## NaCl-type ThGe(100) on rhombohedral KErS₂(101̄4)
ML-r2SCAN+rVV10 results
remark: this method failed a lab check
work of separation (WoS): 0.83 J m⁻²

## elemental bismuth-II, lithium dissolved at low concentration
ML-r2SCAN+rVV10 results
solution energy E_sol (elemental solute reference): -0.06 eV

## Mg₃BaO₄ (space group #39)
ML-HSE results
high-frequency dielectric constant: 3.13

## non-crystalline Al₂O₃–La₂O₃–SiO₂ (30.5 mol% Al₂O₃, 25.8 mol% La₂O₃, 43.8 mol% SiO₂)
ML-r²SCAN results
remark: a learned potential made the glass
formation energy per atom (ΔE_f): -3.31 eV atom⁻¹

## amorphous Fe90Ni10 oxide
ML-r2SCAN with HSE06's shift results
remark: a learned potential made the glass; this method failed a lab check
estimated optical gap E_opt from Tauc extrapolation: 3.75 eV

## CH₅MnO₄P (space group #62)
ML-r2SCAN+rVV10 results
B_0: 39.7 GPa

## Cu₃Co₃Y₅P₇ (space group #146)
ML-r²SCAN results
unscreened plasma frequency: 1.77 eV

## SiP3 (space group R-3m)
ML-PBEsol with spin–orbit coupling results
resistivity ρ at 300 K: 20.9 μΩ cm

## Ga₃NiCa₃Ge₂ (space group #189)
ML-r²SCAN results
modulus of rigidity: 47.2 GPa

## junction between β-Al₁.₂₅In₀.₅Ga₀.₂₅O₃ and β-Al₀.₅In₀.₂₅Ga₁.₂₅O₃, strained to β-Al₂O₃ (001)
an ML model of a dielectric-dependent hybrid with spin–orbit coupling results
remark: this method failed a lab check
electron barrier from β-Al₁.₂₅In₀.₅Ga₀.₂₅O₃ into β-Al₀.₅In₀.₂₅Ga₁.₂₅O₃: -0.18 eV

## Au₆PdRh₇Te (001) (space group #99)
ML-BEEF-vdW, on RPBE's structures results
ΔE_ads of O* (DFT, BEEF-vdW): 2.41 eV

## CeSiI (space group #164)
ML-r2SCAN+U+rVV10 results
B_0: 27.6 GPa

## HfSm₂S₅ (space group #62)
ML-r2SCAN, quasi-harmonic to first order results
average linear CTE at 300 K (r2SCAN): 10.8 10⁻⁶/K

## ScAgSrTe₃ (312) (space group #63)
ML-r2SCAN+rVV10 results
ionization potential: 4.79 eV

## CuAgK₂F₆ (space group #225)
ML-r2SCAN and HSE06 results
static dielectric constant: 12.6

## Sr₄As₂O (space group #2)
ML-HSE06 with spin-orbit coupling where it matters, averaged at 300 K, over all directions results
avg. m_h* at the HSE06 level: 0.92 m₀

## MgGd₂O₄ (space group #164)
ML-r²SCAN results
hole effective mass: 2.61 m₀

## WCsFrS₄ (space group #62)
ML-r2SCAN+rVV10 results
remark: without LO-TO splitting
highest optical phonon frequency at Γ: 494 cm-1

## Ni₃Cu₅O₈ (space group #166)
ML-r2SCAN+U results
hole effective mass: 1.74 m₀

## non-crystalline Y₂O₃–B₂O₃–Bi₂O₃–TiO₂ (44.8 mol% Y₂O₃, 40 mol% B₂O₃, 5.7 mol% Bi₂O₃, 9.5 mol% TiO₂)
ML-r2SCAN+rVV10 results
remark: a learned potential made the glass
formation energy per atom (E_form): -3.22 eV atom⁻¹

## C₅H₆AgNO₃ (space group #4)
ML-r2SCAN+rVV10 results
m_e*: 3.4 m₀

## Fm-3m NiSi2(110) on Fd-3m CoCr2O4(110)
ML-r2SCAN+rVV10 with HSE06 band edges results
remark: this method failed a lab check
Schottky barrier height for electrons: 1.68 eV

## C2H2BF3ClN (space group P21/c)
ML-r2SCAN+rVV10 results
m_e*: 12.3 m₀

## Hf3N4 (space group Pnma), neutral N vacancy, N-rich
ML-r²SCAN results
E_form: 3.19 eV